Machine-learning estimates for real and hypothetical materials (not simulated directly).

Calculations on P63mc InN(11-20) on Pmmn CrSBr(001) with ML-r²SCAN+rVV10 with HSE06 band edges yield a valence band offset Ev(InN) − Ev(CrSBr) of 0.92 eV.